Rough figures, taken from calculations and perturbed at random

## alpha-Al2O3 (R-3c), C on O's site next to interstitial Cu
approximate HSE06 results
remark: C_O–Cu_i(+4) may not be converged; the host may rearrange around C_O–Cu_i(+3); a level of C_O–Cu_i may be missing
ε(3+/4+) − E_v: 2.27 eV

## sinoite (disilicon dinitride oxide), aluminum dopant on a silicon site paired with a carbon dopant on a nitrogen site
approximate HSE06 results
binding energy E_b ((Al_Si-C_N)[2−] formed from Al_Si[1−] + C_N[1−], positive if bound): -1.65 eV